{"compound": "largely disordered La on amorphous ZrO2 with 2 O/nm² between them", "method": "ML-r2SCAN meta-GGA", "remark": "a learned potential made the glass", "unrelaxed work of separation [J/m²]": 4.5}
{"compound": "Ga₂Pd₂Hf", "space_group": "I4/mmm", "method": "ML-DFT (PBEsol)", "bulk modulus [GPa]": 154}
{"compound": "amorphous Sc0.9Ho0.1O1.5 on monolayer MoS2", "method": "ML-r2SCAN with hybrid band edges", "remark": "a learned potential made the glass; this method failed a lab check; 4f levels left out", "conduction band offset (CBO, barrier for electrons) [eV]": 2.9}
{"compound": "PtTe/ML SnO", "method": "ML-r2SCAN+rVV10 with HSE06 band edges", "remark": "this method failed a lab check", "Schottky barrier height for electrons [eV]": 2.4}
{"compound": "crystalline BeZrN2 on amorphous ZrO2 with 7 O/nm² between them", "method": "ML-r2SCAN meta-GGA", "remark": "a learned potential made the glass; this method failed a lab check", "effective work function (EWF) [eV]": 4.3}
{"compound": "non-crystalline Se₀.₇₈As₀.₀₈Si₀.₀₈Sb₀.₀₆", "method": "an ML model of a learned potential", "volumetric mass density [g/cm^3]": 4.1}
{"compound": "K₂LiPO₄", "space_group": "I4̄", "method": "ML-r2SCAN meta-GGA", "valence-band hole effective mass [m_0]": 8}
{"compound": "Rb₂Fr₃BrO₆", "space_group": "C2/m", "method": "ML-r2SCAN meta-GGA", "effective mass of electrons [m_0]": 0.5}
{"compound": "CuAu(101) on Nb2O5(111) (B-type pentoxide structure)", "method": "ML-r2SCAN+rVV10", "remark": "this method failed a lab check", "work of separation [J/m²]": 0.7}
{"compound": "TlBaTaSe4", "space_group": "P21/m", "method": "ML-r2SCAN+rVV10", "shear modulus of elasticity [GPa]": 9}
{"compound": "Bi₅Ba₈As", "space_group": "I4̄", "method": "ML-HSE06 hybrid DFT", "estimated band-gap energy [eV]": 0.0}
{"compound": "TiCaO₃", "space_group": "Amm2", "system": "neutral Ca-site vacancy, μ_Ca at the Ca-rich limit", "method": "ML-r2SCAN meta-GGA", "defect formation energy [eV]": 9.4}